Neural-network predictions for possibly hypothetical materials (not first-principles results):

We ran an ML model of the study of adsorption in HSE06 (starting from r2SCAN's structures) on Rh2Be2Zn(210) surface in P4/mbm, #127 and found that its energy of adsorption of CO from the Heyd–Scuseria–Ernzerhof (HSE06) functional is -2.10 eV.
We ran an ML model of the study of adsorption in HSE06 (starting from r2SCAN's structures) on the (001) surface of Rb2MnGe2O7 in P-421m and found that its energy of adsorption of CO from the Heyd–Scuseria–Ernzerhof (HSE06) functional is -0.24 eV.